WRh₃ on diamond(001) by ML-r²SCAN => specific interfacial energy 4.26 J m⁻²
ZrTe₃ on GaN(10-10) by ML-r²SCAN => specific interfacial energy 1.16 J m⁻²